crystal, space group, method, ρ(300 K) [micro-ohm cm]
RhPt4Ru4La2Li2, Pmc2_1, ML-r2SCAN, 49
Ga5LaCaGe5, C2, ML-r2SCAN, 84
Cr2VN2, R-3m, ML-r2SCAN, 34.6
IrRh5As3, Imm2, ML-r2SCAN, 35.8
Sr8Zn9Ni4Sn16Pd3, P3m1, ML-PBEsol + SOC, 36.5
Hf4SiC2, Cmcm, ML-r2SCAN, 35.1
InCu2Ho2, P4/mbm, ML-r2SCAN, 41.5
V4AgSe8, C2/m, ML-r2SCAN, 196
SrFeSi, P63/mmc, ML-r2SCAN, 66
NpRh2Si2, I4/mmm, ML-PBEsol, 37.7
NaGa4Cd3, Pmmm, ML-r2SCAN, 16.0
MoZr2N, P321, ML-r2SCAN, 81
In14Al2La32CN7, I4/mmm, ML-r2SCAN, 187
Sr3Au, Pnma, ML-PBEsol, 59
Mo6ScS8, R-3, ML-r2SCAN, 232
ordered Lu2Al0.75Ga0.25, Pnma, ML-r2SCAN, 133